ML-r2SCAN+U shifted to the HSE06 gap predicts that Fe2VSbO6 in P21/c has a νd of 13.3.